Estimates, from a fitted model

Columns: ML-estimated bulk modulus [GPa]; ML-estimated melting temperature T_m [kelvin]
La2NbAl, 54 1231
LiMnF4, 53 927
Ag6W10O33, 82 1199
In0.75Ga0.25Pd [P213], 128 1255
VCl4O5, 12.5 332
Cd2SAu4, 97 908
Fe1.24Mg0.76SiO4, 144 1650
Ni2Mo3C0.43N0.57, 340 1752
SmEuO3, 143 2468
C7Sb8, 48.2 1144
CrB2Sb2P, 103 1336
Al2Fe3Ge3O12, 177 1689
In2ZnGa2HgSe8, 39.4 1205
TiMn, 128 1671
BaInAu2, 52 1182
Mn3Ga2(GeO4)3, 166 1687